Surrogate-model predictions

According to ML-predicted r²SCAN, diffusion of interstitial Ga in zircon-type ZrSiO4 (1- charge state) has a migration barrier of 0.48 eV.
According to ML-predicted HSE, diffusion of the Fe_Zr-Va_Zr complex in monoclinic zirconium oxide (5- charge state) has a migration barrier of 2.19 eV.
At the estimated r²SCAN level, diffusion of interstitial Mo in diamond-cubic germanium (2+ charge state) shows a migration barrier of 0.98 eV.
According to estimated r²SCAN, diffusion of the Re_C-Va_C complex in diamond-cubic carbon (2- charge state) has a migration barrier of 6.91 eV.